Approximate values from a learned model for materials that may not exist (not calculations).

ML-HSE06 run on HfIn2Sn (Cmmm) finished: predicted band gap = 0.00 eV
ML-r2SCAN+rVV10 with HSE06 band edges run on Cmcm YGe3(001) on R-3m BaTiF6(11-20) (remark: this method failed a lab check) finished: electron barrier = 0.49 eV
ML-r²SCAN run on La3Ag (Pnma), (011) facet finished: work function = 2.87 eV
ML-r2SCAN+rVV10 with HSE06 band edges run on As (01-12) contact to single-layer Sb2Te3 (remark: this method failed a lab check) finished: electron barrier = -0.04 eV
ML-r2SCAN with HSE06 band edges run on Zn3CdSe4 (P-43m), interstitial Se, in the growth that favours it most (remark: further charges may be stable) finished: formation energy with Fermi level in mid gap = 1.92 eV
ML-r2SCAN with HSE06's shift run on non-crystalline aluminum-indium-tellurium (54 at.% Al, 23 at.% In and 23 at.% Te) (remark: a learned potential made the glass; this method failed a lab check) finished: predicted Tauc gap = 1.14 eV
ML-r²SCAN run on Ba4Sr8Al12Ga6Te3O36 (C2) finished: electronic permittivity by r2SCAN = 3.38
ML-r2SCAN+U run on MnTiF6 (P-1) finished: bulk modulus = 14.5 GPa